Surrogate-model predictions

* MgO (Fm-3m), 0 state of Pt interstitial, rock-salt: ML-r2SCAN migration barrier 0.86 eV
* HfO2 (Pca21), Ru migration by the interstitial mechanism, polar orthorhombic, charge +2: ML-estimated HSE06 long-range migration barrier 3.24 eV
* ZrO2, +3 state of W interstitial, monoclinic: surrogate r2SCAN long-range migration barrier 2.6 eV
* Ge, Fe_Ge-V_Ge pair in the 0 charge state, diamond-cubic: ML-predicted r2SCAN rate-limiting migration barrier 0.94 eV
* BN (P63/mmc), +3 state of diffusing La interstitials, hexagonal: ML-r2SCAN migration barrier 0.92 eV
* AlAs (F-43m), N on As moving with a neighbouring V_As in the 0 charge state, zinc-blende: estimated r2SCAN energy barrier for diffusion (excluding formation) 2.55 eV
* wurtzite BeO, Be-site C with an adjacent Be vacancy, q = -2: ML-estimated r2SCAN migration energy 2.46 eV
* AlN (P63mc), vanadium migration by the interstitial mechanism, wurtzite, charge +1: surrogate r2SCAN migration barrier 2.46 eV
* Al2O3 (R-3c), Cu migration by the vacancy mechanism, corundum, on Al's site, paired with a vacancy of Al, charge -5: estimated HSE06 energy barrier for diffusion (excluding formation) 2.2 eV
* GeO2, mobile interstitial C carrying total charge +4, rutile: ML-estimated r2SCAN migration barrier 1.27 eV
* 4H-SiC, F_Si–V_Si pair in the -1 charge state: ML-r2SCAN migration energy 5.95 eV
* TiO2 (P42/mnm), Mo atom at an interstitial site in the +6 charge state, rutile: surrogate HSE06 activation energy for migration 1.3 eV
* C (Fd-3m), -2 state of Se substituting C and migrating via a C vacancy, diamond-cubic: ML-estimated r2SCAN rate-limiting migration barrier 8.85 eV
* GaSb, Ga-site Ti with an adjacent Ga vacancy carrying total charge +2, zinc-blende: ML-predicted r2SCAN migration energy 1.65 eV